Mo11Ni4In9 [Cmmm], neutral nickel-site vacancy, Ni-rich by ML-r²SCAN => formation energy 1.18 eV
Pb4Ir6O19 [I23], neutral lead-site vacancy, Pb-rich by ML-r²SCAN => formation energy 4.00 eV
V3Ag2Sn4Sb2Te12 [P2], neutral tellurium-site vacancy, Te-rich by ML-r²SCAN+rVV10 => formation energy 1.69 eV
La2C2O7 [P-1], neutral oxygen-site vacancy, O-rich by ML-r²SCAN => formation energy 4.36 eV